# Surrogate-model predictions for possibly hypothetical materials (not calculations)

With ML-DFT-HSE06, we obtain for the (100) B3N3H12 surface in Pbcm (from the bulk band edges) an E_vac − E_VBM of 7.50 eV.
Calculations on the (001) surface of NiSbO3F in P21/c (from the bulk band edges) with ML-r2SCAN+rVV10 yield an E_vac − E_VBM of 8.07 eV.
With ML-DFT-HSE06, we obtain for the (10-1) Cd2BeO3 surface in P2_1 (from the bulk band edges) an E_vac − E_VBM of 6.42 eV.
Calculations on the (010) face of Y2O3 (yttrium sesquioxide) in C2/m (from the bulk band edges) with ML-DFT-HSE06 yield an E_vac − E_VBM of 5.54 eV.
With ML-DFT-HSE06, we obtain for the (012) surface of Rb3AuH4 in Pmmn (from the bulk band edges) an E_vac − E_VBM of 3.63 eV.
With ML-DFT-HSE06, we obtain for the (110) SiAs2O7 surface in P-1 (from the bulk band edges) an E_vac − E_VBM of 11.17 eV.
With ML-r2SCAN+rVV10, we obtain for the (116) surface of Ga2CuTe2As4P3 in I-4m2 (from the bulk band edges) an E_vac − E_VBM of 4.93 eV.
With ML-DFT-HSE06, we obtain for the (110) face of sanbornite (barium disilicate) (from the bulk band edges) an E_vac − E_VBM of 8.34 eV.
Calculations on the (041) surface of BaSnN2 in Cmce (from the bulk band edges) with ML-DFT-r2SCAN yield an E_vac − E_VBM of 3.38 eV.
With ML-DFT-HSE06, we obtain for the (001) NaOMg surface in P-1 (from the bulk band edges) an E_vac − E_VBM of 3.28 eV.
Calculations on the (110) face of KAlO2 (potassium metaaluminate) in Fdd2 (from the bulk band edges) with ML-DFT-r2SCAN yield an E_vac − E_VBM of 4.98 eV.
With ML-DFT-HSE06, we obtain for the (001) face of Mg2V2O7 (magnesium pyrovanadate) in C2/c (from the bulk band edges) an E_vac − E_VBM of 8.65 eV.